Surrogate-model predictions for known or invented materials:

At the ML-r2SCAN+rVV10 level, a-SnSiSe (atomic ratio Sn:Si:Se = 25:34:41) (remark: a learned potential made the glass) shows a volumetric mass density of 4.27 g/cm^3.
At the ML-r2SCAN+rVV10 level, amorphous Hf44Nb23Ge23Si10 oxide (remark: a learned potential made the glass) shows a volumetric mass density of 6.10 g/cm^3.